Estimated by a model fitted to DFT

Task: estimate the ML-estimated HSE06 result for Lu on Hf's site next to Nb on Hf's site in HfO2 (space group Pca21) (remark: shallow levels aren't counted).
Answer: E(-/2-) - E$_{VBM}$ 4.7 eV

Task: estimate the ML-estimated HSE06 result for Ga-site Y next to Ga-site Be in gallium mononitride (GaN) (remark: shallow levels aren't counted).
Answer: E(0/-) - E$_{VBM}$ 0.57 eV